Machine-learning estimates, not calculations

## MgAg(111)/Ge(111) stack
surrogate r2SCAN+rVV10 results
remark: this method failed a lab check: work of separation
work of separation: 1.8 J/m²

## RuAl2(001)/ThO2(111) stack
surrogate r2SCAN+rVV10 results
work of separation: 1.03 J/m²

## Ni(111) bonded to Ni2Si(210)
surrogate r2SCAN+rVV10 results
remark: this method has passed no lab check, and failed one on pairs that react
work of separation: 4.54 J/m²

## Fm-3m ZrC(100) on I4/mmm Ba2SnO4(001)
surrogate r2SCAN+rVV10 results
remark: this method failed a lab check: work of separation
work of separation: 0.64 J/m²